Output of a DFT surrogate:

When C8H8ClCuN2 [P-1] is calculated with ML-r2SCAN+rVV10, the electron band mass is 5.8 m₀.

We ran ML-r2SCAN+rVV10 on BiYS3 [P21/c] and found that its electron band mass is 0.87 m₀.

When K2Sr2OsO6 [R-3c] is calculated with ML-r2SCAN, the electron band mass is 9.6 m₀.

We ran ML-r2SCAN+U on Ni9Ca4Ba3O24 [P-42m] and found that its electron band mass is 4.0 m₀.

We ran ML-r2SCAN+U on Co4Y2NaRbF16 [Cmmm] and found that its electron band mass is 24.8 m₀.

When SnIn3Fe3CoO12 [P63mc] is calculated with ML-r2SCAN+U, the electron band mass is 2.19 m₀.

We ran ML-r2SCAN on Na2O2Br [C2/c] and found that its electron band mass is 8.4 m₀.

When Na4Zn5Ag6Ru5O20 [P2/m] is calculated with ML-r2SCAN+U, the electron band mass is 2.69 m₀.

We ran ML-r2SCAN+rVV10 on C8H2S3Br2 [C2/c] and found that its electron band mass is 3.5 m₀.

We ran ML-r2SCAN+rVV10 on CaMgSe2 [I-42d] and found that its electron band mass is 0.32 m₀.

We ran ML-r2SCAN+rVV10 on PbKS3 [P1] and found that its electron band mass is 0.58 m₀.

We ran ML-r2SCAN+rVV10 on Ga2Sn2O5 [P2/c] and found that its electron band mass is 0.67 m₀.

When BiRaO2I [Pbca] is calculated with ML-r2SCAN, the electron band mass is 0.86 m₀.

When BaMg3Ga4Au12S16 [C2/m] is calculated with ML-r2SCAN+rVV10, the electron band mass is 0.42 m₀.

We ran ML-r2SCAN+U on Ba2ZnNiHg2F12 [P-1] and found that its electron band mass is 0.65 m₀.

When VHf2Br6 [C2/m] is calculated with ML-r2SCAN+U+rVV10, the electron band mass is 2.8 m₀.

We ran ML-r2SCAN+rVV10 on Tl4H23C28N15O10 [Pmma] and found that its electron band mass is 3.2 m₀.

When Si3As2S3 [P1] is calculated with ML-r2SCAN+rVV10, the electron band mass is 0.50 m₀.

We ran ML-r2SCAN+rVV10 on Ti2H20BaN6O12S2 [P-1] and found that its electron band mass is 20.8 m₀.

When Y2Sc2RuCl6 [P-1] is calculated with ML-r2SCAN+rVV10, the electron band mass is 6.3 m₀.

We ran ML-r2SCAN+rVV10 on C14H13N3O3S [P21] and found that its electron band mass is 8.6 m₀.

We ran ML-r2SCAN+U on Sr3Fe3SbW2O14 [P321] and found that its electron band mass is 3.1 m₀.

When AlH2SBr3 [Pmn21] is calculated with ML-r2SCAN+rVV10, the electron band mass is 0.52 m₀.

We ran ML-r2SCAN+rVV10 on In3BiTe6 [P21/c] and found that its electron band mass is 0.41 m₀.